Machine-learning estimates for real and hypothetical materials:

Formula, Space group, System, Functional, Result
CeSnO4Cl, C2/m, -, ML-r²SCAN+U, volume 16.8 Å³/atom
Ba4ZrSe6, "R-3c, No. 167", K atom occupying a Ba lattice site (KBa), "ML-r²SCAN, against HSE06's band edges", "defect's deepest level, from the nearer band edge 0.411 eV"